{"formula": "NaZn2InTe4", "sg": "I-4", "case": "temperature: 300", "xc": "ML-r²SCAN", "lattice contribution to the thermal conductivity at 300 K (directional average, single isotope per element, r2SCAN + BTE) [W/mK]": 2.23}
{"formula": "Cr3Ni6Mo2Cl22", "sg": "R3m", "case": "T = 300 K", "xc": "ML-r2SCAN+rVV10", "lattice thermal conductivity without isotope scattering [W/mK]": 1.97}
{"formula": "K2GdYCo2O5", "sg": "Pnma", "case": "at 300 K", "xc": "ML-r2SCAN+U", "lattice thermal conductivity without isotope scattering [W/mK]": 2.77}
{"formula": "Yb2O2S", "sg": "P-3m1", "case": "at 300 K", "xc": "ML-r²SCAN", "lattice thermal conductivity without isotope scattering [W/mK]": 15.8}
{"formula": "Y4Al4O11", "sg": "P1", "xc": "ML-r²SCAN", "lattice contribution to the thermal conductivity at 300 K (directional average, single isotope per element, r2SCAN + BTE) [W/mK]": 8.4}
{"formula": "CaNi2O3", "sg": "Cc", "case": "T = 300 K", "xc": "ML-r²SCAN", "lattice thermal conductivity without isotope scattering [W/mK]": 5.9}
{"formula": "BeSi2As2", "sg": "I-4m2", "xc": "ML-r2SCAN+rVV10", "lattice contribution to the thermal conductivity at 300 K (directional average, single isotope per element, r2SCAN + BTE) [W/mK]": 105}
{"formula": "Ca3(BO3)As", "sg": "P6_3/mmc", "case": "T = 300 K", "xc": "ML-r²SCAN", "lattice thermal conductivity without isotope scattering [W/mK]": 3.19}